Source of all values: a machine-learned model estimating the named method's output, not calculations or measurements. Some random noise has been added.

Applied to the interface between Au(111) and AlF$_3$(11$\bar{2}$0) (rhombohedral trifluoride type) containing sulfur at 0.75 monolayer coverage (remark: not checked against measurements), ML-estimated r2SCAN meta-GGA gives the interfacial work of separation as 0.1 J m-2.
The ML-estimated r2SCAN+rVV10 number for the relaxed work of separation (cost per unit area of detaching the film, with the impurity on the more favourable face) of Mg(0001) on V-ended V$_3$Si(001) (A15 type) with carbon at an areal density of 5.5 nm^-2 between them (remark: this method has passed no lab check, and failed one on pairs that react) is about 2.2 J m-2.
The relaxed adhesion energy (work per area to split the interface, minimized over which surface keeps the impurity) obtained with ML-estimated r2SCAN+rVV10 for the Cu(111)/Sr-ended SrMoO$_3$(001) (cubic perovskite type) junction incorporating 10.2 atoms of boron per square nanometre (remark: this method has passed no lab check, and failed one on pairs that react) is about 2.2 J m-2.
The short answer is that the ML-estimated r2SCAN meta-GGA relaxed separation energy per unit area for the Al(001)/NaF(110) (rock salt type) boundary decorated with oxygen at a coverage of 0.45 ML (remark: not checked against measurements) is 1.1 J m-2.
For the Ag(001)/SiO$_2$(0001) (quartz structure) boundary decorated with an amount of boron equivalent to 2/3 ML (remark: this method failed a lab check: a work of adhesion's change between two substrates), we find the ML-estimated r2SCAN+rVV10 relaxed interfacial work of separation to be 0.3 J m-2.
Applied to ZrN(001) (rock salt type) covered first with titanium at an areal density of 9.5 nm^-2 and then with CuZn(110) (remark: this method has passed no lab check, and failed one on pairs that react), ML-estimated r2SCAN+rVV10 gives the relaxed work of separation (cost per unit area of detaching the film, with the impurity on the more favourable face) as 3.9 J m-2.
For the impurity-modified work of separation of an interface holding 6.9 atoms of fluorine per square nanometre between Mo(110) and Nb$_2$O$_5$(111) (B-type pentoxide type) (remark: this method failed a lab check: a work of adhesion's change between two substrates), ML-estimated r2SCAN+rVV10 yields about 1.04 J m-2.
Property: work of separation after relaxation; system: Sr(111) bonded to Ta$_2$C(01$\bar{1}$1) (anti-CdI2 type) with fluorine impurities at 9.3e14 cm⁻² in between (remark: this method has passed no lab check, and failed one on pairs that react); ML-estimated r2SCAN+rVV10 value: 1.58 J m-2.
The ML-estimated r2SCAN+rVV10 functional places the relaxed adhesion energy (work per area to split the interface, minimized over which surface keeps the impurity) for the Pd(001)/W-ended W$_2$B(001) (CuAl2 type) junction incorporating an amount of hydrogen equivalent to 0.56 ML (remark: this method has passed no lab check, and failed one on pairs that react) at about 4.5 J m-2.
Estimated film-substrate work of separation (including relaxation, with the impurity remaining on the surface where it is more stable) for the interface between Au(111) and HfO$_2$($\bar{1}$11) (baddeleyite structure) containing 2.3e14 sulfur atoms per square centimetre (remark: this method failed a lab check: a work of adhesion's change between two substrates) (ML-estimated r2SCAN+rVV10): about 0.69 J m-2.
Property: work of separation after relaxation; system: the Au(111)-on-SiC(110) (zinc blende structure) interface carrying 11.7 atoms/nm² of hydrogen (remark: not checked against measurements); ML-estimated r2SCAN meta-GGA value: 0.1 J m-2.
For an interface holding 12.5 atoms of hydrogen per square nanometre between Pt(111) and O-ended PtCoO$_2$(0001) (delafossite type) (remark: this method has passed no lab check, and failed one on pairs that react), the interfacial work of separation at the ML-estimated r2SCAN+rVV10 level of theory is 1.2 J m-2.
